Crystal  Space group  Case  Theory  Result
orthorhombic calcium antimonide CaSb (010) surface  Cmcm  -  ML-RPBE  ΔE_N (RPBE) 1.05 eV
rhombohedral silver cobalt sulfide AgCoS2 (0001) surface  R-3m  -  ML-RPBE  RPBE adsorption energy of OH 0.67 eV
tetragonal Pt-Au-Ir compound PtAuIr2 (111) surface  P4/mmm  -  ML-DFT (r2SCAN)  E_ads(F) from r2SCAN 0.23 eV
BaPdSn  P21/c  (010) surface  ML-RPBE  RPBE adsorption energy of CO -0.89 eV
tetragonal Co-Pt compound Co3Pt5 (001) surface  P4/mmm  -  ML-RPBE  RPBE adsorption energy of CO -1.11 eV
Zr2GeAl3  Amm2  (001) surface  ML-DFT (r2SCAN)  ΔE_CO* (r2SCAN) -1.51 eV
rhombohedral zirconium indium nitride Zr3In2N2 (0001) surface  R-3m  -  ML-RPBE  ΔE_H (RPBE) 0.22 eV
orthorhombic Sc-Ti-Fe compound ScTiFe (001) surface  Amm2  -  an ML model of the study of adsorption in HSE06 (starting from r2SCAN's structures)  S adsorption energy (HSE06) -3.82 eV
orthorhombic SbTaGe (012) surface  Pnma  -  ML-DFT (r2SCAN)  E_ads(H) from r2SCAN -0.55 eV
Cu3Mg5CdO9  P-1  (001) surface  ML-RPBE  ΔE_H (RPBE) -0.40 eV
monoclinic Pd-Au-In-Al compound Pd7AuIn2Al2 (001) surface  Pm  -  ML-RPBE  ΔE_Cl (RPBE) -0.46 eV
RhSi  P213  (111) surface  ML-RPBE  ΔE_S (RPBE) -0.93 eV
tetragonal Ba-In compound BaIn4 (112) surface  I4/mmm  -  ML-RPBE  RPBE adsorption energy of OH -0.54 eV
monoclinic yttrium hafnium nitride Y2Hf2N3 (111) surface  C2/m  -  an ML model of the study of adsorption in HSE06 (starting from r2SCAN's structures)  HSE06 adsorption energy of CO -3.16 eV
pyrite-type gold diantimonide (201) surface  -  -  ML-RPBE  ΔE_H (RPBE) 0.27 eV
tetragonal Ho-Rh-Bi compound Ho2Rh2Bi (201) surface  P4/mbm  -  an ML model of the study of adsorption in HSE06+D4 (starting from r2SCAN's structures)  N* adsorption energy ΔE_ads (hybrid DFT, HSE06+D4) -0.33 eV